Machine-learning estimates, not calculations

According to ML-predicted r2SCAN+rVV10, a P6_3mc Ru7B3 (10-10)/P6_3mc CdSe (11-20) junction (remark: this method failed a lab check: work of separation) has a work of separation W_sep of 1.79 J/m^2.

According to ML-predicted r2SCAN+rVV10, I4/mcm Zr2Si(211) on Fm-3m TiN(100) has a work of separation W_sep of 2.34 J/m^2.

At the ML-predicted r2SCAN+rVV10 level, Pbam Pb3O4(100) on Fm-3m CaF2(110) shows a work of separation W_sep of 0.67 J/m^2.

At the ML-predicted r2SCAN+rVV10 level, a P4/mmm FePd (001)/F-43m GaAs (100) junction (remark: this method failed a lab check: work of separation) shows a work of separation W_sep of 3.01 J/m^2.

According to ML-predicted r2SCAN+rVV10, a Pa-3 PdAs2 (100)/P2_1/m Ir4Si5 (001) junction has a work of separation W_sep of 2.1 J/m^2.

According to ML-predicted r2SCAN+rVV10, a P6_3/mmc Lu (0001)/P-4m2 Si3Ge (210) [diamond structure (310)] junction (remark: this method failed a lab check: work of separation) has a work of separation W_sep of 3.13 J/m^2.

According to ML-predicted r2SCAN+rVV10, a P6_3/mmc TaS2 (0001)/I-42m Cu2CdSiTe4 (110) junction (remark: this method failed a lab check: work of separation) has a work of separation W_sep of 0.44 J/m^2.

At the ML-predicted r2SCAN+rVV10 level, P21/c Pd7Se2(10-1) on C2221 Y3TaO7(010) (remark: this method failed a lab check: work of separation) shows a work of separation W_sep of 1.09 J/m^2.